Estimated by a model fitted to DFT

Q: What does ML-estimated r2SCAN+rVV10 give for Pm-3n Nb3Ge(100) on P-3m1 Ta2C(0001)?
A: The work of separation (WoS) is 4.9 J/m^2.

Task: estimate the ML-estimated r2SCAN+rVV10 result for a Mo(100) [Im-3m]/RuO2(101) [P42/mnm] stack.
Answer: work of separation (WoS) 4.22 J/m^2

Q: What does ML-estimated r2SCAN+rVV10 give for a NbAs2(20-1) [C2/m]/SiTe2(0001) [P-3m1] stack?
A: The work of separation (WoS) is 0.57 J/m^2.

Task: estimate the ML-estimated r2SCAN+rVV10 result for a PtIn2(111) [Fm-3m]/KYS2(10-14) [R-3m] stack (remark: this method failed a lab check: work of separation).
Answer: work of separation (WoS) 0.69 J/m^2

Task: estimate the ML-estimated r2SCAN+rVV10 result for P6/mmm TiB2(10-12) on Pnma AlO2H(100) (remark: this method failed a lab check: work of separation).
Answer: work of separation (WoS) 1.01 J/m^2

Q: What does ML-estimated r2SCAN+rVV10 give for Pm-3m TiRu(100) on F-43m CdS(100) (remark: this method failed a lab check: work of separation)?
A: The work of separation (WoS) is 2.73 J/m^2.

Q: What does ML-estimated r2SCAN+rVV10 give for Al-terminated Ta2AlC(0001) with a Fe(110) overlayer (remark: this method has passed no lab check, and failed one on pairs that react)?
A: The interfacial cleavage energy is 3.74 J/m^2.

Task: estimate the ML-estimated r2SCAN+rVV10 result for a CuAl2(101) [I4/mcm]/CaH2(011) [Pnma] stack (remark: this method failed a lab check: work of separation).
Answer: work of separation (WoS) 1.35 J/m^2

Task: estimate the ML-estimated r2SCAN+rVV10 result for an YAg(110) [Pm-3m]/Zr3O(10-11) [R-3c] stack.
Answer: work of separation (WoS) 2.63 J/m^2

Q: What does ML-estimated r2SCAN+rVV10 give for Pt(111) on N-ended TaN(10−12) (tungsten carbide structure) (remark: this method has passed no lab check, and failed one on pairs that react)?
A: The interfacial cleavage energy is 2.54 J/m^2.

Task: estimate the ML-estimated r2SCAN+rVV10 result for a CaSe(100) [Fm-3m]/MgSe2(100) [Pa-3] stack.
Answer: work of separation (WoS) 0.37 J/m^2

Task: estimate the ML-estimated r2SCAN+rVV10 result for a CdS(11-20) [P63mc]/RbLaO2(0001) [R-3m] stack.
Answer: work of separation (WoS) 0.29 J/m^2

Q: What does ML-estimated r2SCAN+rVV10 give for a Ta2B(001) [I4/mcm]/TbHg(100) [Pm-3m] stack?
A: The work of separation (WoS) is 3.52 J/m^2.

Q: What does ML-estimated r2SCAN+rVV10 give for NaCl(001) with a Ni(001) overlayer (remark: this method failed a lab check: a work of adhesion's change between two substrates)?
A: The interfacial cleavage energy is 0.56 J/m^2.

Task: estimate the ML-estimated r2SCAN+rVV10 result for MoO2(100) with a Co(0001) overlayer (remark: this method has passed no lab check, and failed one on pairs that react).
Answer: interfacial cleavage energy 2.09 J/m^2

Task: estimate the ML-estimated r2SCAN+rVV10 result for Fd-3m LaNi2(110) on Fm-3m ScS(100).
Answer: work of separation (WoS) 1.68 J/m^2

Q: What does ML-estimated r2SCAN+rVV10 give for a V5Si3(100) [I4/mcm]/Nb2AlC(10-10) [P63/mmc] stack?
A: The work of separation (WoS) is 3.14 J/m^2.

Q: What does ML-estimated r2SCAN+rVV10 give for a PtO2(010) [Pnnm]/Bi2Al4O9(100) [Pbam] stack?
A: The work of separation (WoS) is 0.6 J/m^2.

Q: What does ML-estimated r2SCAN+rVV10 give for a NiB(010) [Cmcm]/Co2Si(001) [Pnma] stack?
A: The work of separation (WoS) is 3.41 J/m^2.

Task: estimate the ML-estimated r2SCAN+rVV10 result for a Co2AlSi2(0001) [P-3m1]/ZrNi3(0001) [P63/mmc] stack.
Answer: work of separation (WoS) 3.77 J/m^2

Q: What does ML-estimated r2SCAN+rVV10 give for a ZrPtGe(101) [Pnma]/BaSb2O6(10-11) [P-31m] stack (remark: this method failed a lab check: work of separation)?
A: The work of separation (WoS) is 2.37 J/m^2.

Task: estimate the ML-estimated r2SCAN+rVV10 result for a BiOCl(001) [P4/nmm]/NaCl(100) [Fm-3m] stack.
Answer: work of separation (WoS) 0.36 J/m^2

Task: estimate the ML-estimated r2SCAN+rVV10 result for TiAl(101) on LiF(110) (rock salt structure) (remark: this method failed a lab check: a work of adhesion's change between two substrates).
Answer: interfacial cleavage energy 0.72 J/m^2

Q: What does ML-estimated r2SCAN+rVV10 give for a Sc4C3(110) [I-43d]/CuGaS2(110) [I-42d] stack?
A: The work of separation (WoS) is 2.44 J/m^2.

Task: estimate the ML-estimated r2SCAN+rVV10 result for a Th3N4(0001) [R-3m]/AlInP2(100) [P-4m2] [zincblende (110)] stack.
Answer: work of separation (WoS) 1.68 J/m^2

Task: estimate the ML-estimated r2SCAN+rVV10 result for a LaRu2(110) [Fd-3m]/LaTaO4(100) [P21/c] stack (remark: this method failed a lab check: work of separation).
Answer: work of separation (WoS) 1.61 J/m^2

Q: What does ML-estimated r2SCAN+rVV10 give for Pm-3m YPt3(100) on P-3m1 SrZn2P2(10-11) (remark: this method failed a lab check: work of separation)?
A: The work of separation (WoS) is 1.99 J/m^2.

Task: estimate the ML-estimated r2SCAN+rVV10 result for a V3Sb(111) [Pm-3n]/BAs(111)B [F-43m] stack (remark: this method failed a lab check: work of separation).
Answer: work of separation (WoS) 3.64 J/m^2

Q: What does ML-estimated r2SCAN+rVV10 give for P42/mnm Ti2N(110) on P63/mmc Hf(10-11)?
A: The work of separation (WoS) is 3.69 J/m^2.

Q: What does ML-estimated r2SCAN+rVV10 give for P63/mmc BN(0001) on C2/c LaNbO4(110)?
A: The work of separation (WoS) is 0.38 J/m^2.

Q: What does ML-estimated r2SCAN+rVV10 give for an YSi2(10-10) [P6/mmm]/NbN(10-11) [P-6m2] stack?
A: The work of separation (WoS) is 3.08 J/m^2.

Q: What does ML-estimated r2SCAN+rVV10 give for I4/mmm Hf3Te2(001) on P42/n Zr3Ge(100)?
A: The work of separation (WoS) is 1.43 J/m^2.